Approximate values: calculated results with some random noise added.

Entry for the P6_3/mmc MoSe2(0001)/Pn-3m Cu2O(111) heterojunction: approximate r2SCAN+rVV10 with HSE06 band edges valence band offset (MoSe2 relative to Cu2O) = -0.35 eV.
The approximate r2SCAN result for the dopant segregation energy (interface minus Si bulk) of Al substituting for Ge or Si at the Ge/Si(110) heterointerface (areal density 0.8 × 10¹⁴ cm⁻²) is -0.58 eV.
The approximate r2SCAN data give the dopant–vacancy binding energy (positive for a bound pair) for Co migration by the vacancy mechanism in Ir (Fm-3m, fcc, on Ir's site, paired with a vacancy of Ir) as -0.1 eV.
Using approximate r2SCAN, we find that the lowest energy found at a separation of 4.5 Å relative to the nearest-neighbor pair (charge state -1) for the Mg–In complex (Mg_{Ga}–In_{Ga}) in GaN is -0.08 eV.
We consider interstitial F at the In0.25Ga0.75N/GaN(0001) interface (areal density 2.85 × 10¹⁴ cm⁻²), for which the approximate HSE06 energy to transfer the dopant from the In0.25Ga0.75N interior to the interface is about 0.0 eV.
According to approximate HSE06 + SOC, the E_seg (bulk → site) for an amorphous Ti0.62(Si,Ge)0.38 contact to Si0.5Ge0.5 with Sb substituting for Si in the film (site 1 of sample 3, neighbours: 4 Ti, 3 Ge) equals about -0.56 eV.
Our approximate r2SCAN+rVV10 with HSE06 band edges estimate of the conduction band offset (MgF2 relative to AlTaO4) for the P4_2/mnm MgF2(101)/Pbcn AlTaO4(001) heterojunction is about 2.02 eV.
